Estimated by a model fitted to DFT

Q: What does ML-HSE06 give for a Ti atom occupying a Sr site beside Re at a Sr site in antiferrodistortive SrTiO3?
A: The pair binding energy for a Fermi level at the host's own trapped hole's level is -0.04 eV.